Estimates, from a fitted model

Columns: ML-estimated dielectric constant; ML-estimated formation enthalpy [eV per atom]
SrBrI (space group Pnma), 9 -2.24
Sc0.56Al0.44N, 27 -1.87
Ca2As2O7, 9 -2.37
Ba3YSb3O12, 16 -2.61
Sr5AlVP4O19, 8 -3.10
Cu4Fe6O13, 16 -1.41
Ba3Fe4Cu3O12, 15 -1.90
TbMnSe3, 19 -1.42
Ba3LuHS4, 14 -2.10
LuAsO3, 11 -2.67
Ba2CdGe2O7, 9 -2.42
Li5YCo2N12O24, 6.1 -0.89
PbTi0.2Sn0.8O3, 130 -1.79
IrF4, 4.8 -1.48
YbZrTaO6, 23 -3.59
SrLaSm2O5, 24 -3.59